Q: What does ML-r2SCAN give for CdScPS [R3m]?
A: The mean lattice thermal conductivity with one isotope of each element at 300 K by the Boltzmann equation in r2SCAN is 6.7 W/(m K).

Q: What does ML-r2SCAN give for Dy<sub>4</sub>Si<sub>3</sub>S<sub>12</sub> [P2<sub>1</sub>/c] (for T = 300 K)?
A: The isotopically pure lattice thermal conductivity is 0.83 W/(m K).

Task: estimate the ML-r2SCAN result for Ba<sub>8</sub>ISi<sub>2</sub>O<sub>14</sub> [C2] (for T = 300 K).
Answer: isotopically pure lattice thermal conductivity 0.70 W/(m K)

Q: What does ML-r2SCAN+rVV10 give for rubidium sulphide (Rb<sub>2</sub>S) [Fm-3m] (for T = 300 K)?
A: The isotopically pure lattice thermal conductivity is 3.12 W/(m K).

Task: estimate the ML-r2SCAN result for BaBi<sub>6</sub>PCO<sub>14</sub> [Pmc2<sub>1</sub>].
Answer: mean lattice thermal conductivity with one isotope of each element at 300 K by the Boltzmann equation in r2SCAN 0.93 W/(m K)

Q: What does ML-r2SCAN+rVV10 give for ordered In<sub>4</sub>Te<sub>0.75</sub>Se<sub>2.25</sub> [P1] (for T = 300 K)?
A: The isotopically pure lattice thermal conductivity is 0.49 W/(m K).

Task: estimate the ML-r2SCAN+rVV10 result for ordered Ba<sub>0.5</sub>Ca<sub>0.5</sub>P [P-62m] (for T = 300 K).
Answer: isotopically pure lattice thermal conductivity 3.9 W/(m K)

Q: What does ML-r2SCAN+rVV10 give for Li<sub>4</sub>La<sub>3</sub>Sc<sub>9</sub>Si<sub>4</sub>S<sub>28</sub> [P6<sub>3</sub>] (for T = 300 K)?
A: The isotopically pure lattice thermal conductivity is 1.59 W/(m K).

Task: estimate the ML-r2SCAN result for Sn<sub>3</sub>P<sub>4</sub> [P-43m].
Answer: mean lattice thermal conductivity with one isotope of each element at 300 K by the Boltzmann equation in r2SCAN 19.2 W/(m K)

Task: estimate the ML-r2SCAN result for ordered LiGa<sub>0.5</sub>Al<sub>1.5</sub>O<sub>2</sub>N [P2<sub>1</sub>/c] (for T = 300 K).
Answer: isotopically pure lattice thermal conductivity 20.0 W/(m K)

Q: What does ML-r2SCAN give for BaIn<sub>4</sub>O<sub>7</sub> [P6<sub>3</sub>/m] (for T = 300 K)?
A: The isotopically pure lattice thermal conductivity is 4.4 W/(m K).

Q: What does ML-r2SCAN+U give for Mg7Mn2CuO11 [Cmmm] (at 300 K)?
A: The isotopically pure lattice thermal conductivity is 12.7 W/(m K).